# ML estimates for known or invented materials (not simulated directly)

With ML-HSE06, we obtain for a B self-interstitial in B<sub>6</sub>TeO<sub>12</sub> (space group R-3) (remark: further charges may be stable) a transition level above valence band (+1/0) of 3.58 eV.
Calculations on TiTa<sub>3</sub>P<sub>6</sub>O<sub>24</sub> (1 0 -1) (space group P1) with ML-r²SCAN+U+rVV10 yield an ionization energy of 5.88 eV.
Calculations on the (101) surface of Sr2NiWO6 (space group I4/m) with ML-r²SCAN+U yield a surface energy of 1.25 J/m².
Calculations on CdHgSeS (space group R3m) with ML-HSE06 yield an electronic permittivity of 7.50.